Crystal	Symmetry	Case	Functional	Remark	Result
AlP0.9375Sb0.0625/Zn0.25Mg0.75Se heterojunction (substrate: GaAs0.1875P0.8125(001))	-	-	ML-HSE06 + SOC	this method failed a lab check	valence band lineup (AlP0.9375Sb0.0625 measured from Zn0.25Mg0.75Se) 0.84 eV
Tl3Bi3ZrS8	R-3m, No. 166	-	ML-r2SCAN+rVV10	-	electron effective mass 0.272 mₑ
a-Dy0.7Zr0.3O1.65/gallium arsenide	-	-	ML-r2SCAN with hybrid band edges	a learned potential made the glass; this method failed a lab check; 4f levels left out	conduction band lineup (Dy0.7Zr0.3O1.65 measured from GaAs) 1.85 eV
CaTiSe3	P63/mmc, No. 194	-	ML-r2SCAN+rVV10	-	plasma frequency ω_p 1.51 eV
Mg2RaO3	C2/m	(10-1) surface, from the bulk band edges	ML-r2SCAN+U	-	E_vac − E_VBM 3.80 eV
Sc3Ti2Zn5In2Pt4	P321, No. 150	-	ML-r2SCAN	-	plasma frequency ω_p 2.46 eV
silicon(001)/ScGa interface	-	-	ML-r2SCAN with HSE06 band edges	this method failed a lab check	electron injection barrier 0.14 eV
Mg3O	R-3c, No. 167	-	ML-r2SCAN	-	shear modulus 31.7 GPa
amorphous (La2O3)0.41(Nb2O5)0.35(Ta2O5)0.24	-	-	ML-r2SCAN+rVV10	a learned potential made the glass	mass density 6.15 g/cm^3
YBiCo2Se5 (001)	P21/m, No. 11	-	ML-r2SCAN	-	surface energy σ 0.31 J m⁻²
β-Al0.25In0.5Ga1.25O3/β-AlIn0.5Ga0.5O3 heterojunction (substrate: β-Ga2O3(−201))	-	-	an ML model of a dielectric-dependent hybrid + SOC	this method failed a lab check	conduction band lineup (β-AlIn0.5Ga0.5O3 measured from β-Al0.25In0.5Ga1.25O3) 0.33 eV
aluminum nitride (0001)/YGa6 interface	-	-	ML-r2SCAN	-	interfacial energy σ 1.53 J m⁻²
Hf2CN	R-3m	-	ML-r2SCAN, from the Fermi surface	-	⟨ω_p⟩ 6.90 eV
ScPtGa2	P21	-	ML-r2SCAN	-	estimated energy band gap 0.00 eV
ZrIrPt2 (102)	P4/mmm, No. 123	-	ML-RPBE	-	N adsorption energy (RPBE) -0.34 eV
amorphous SiO2/HfO2 with an oxide layer of Hg, at 3.6×10¹⁴ cations/cm²	-	-	ML-r2SCAN	a learned potential made the glass; this method failed a lab check; the HfO2 is largely crystalline	threshold voltage shift -0.661 V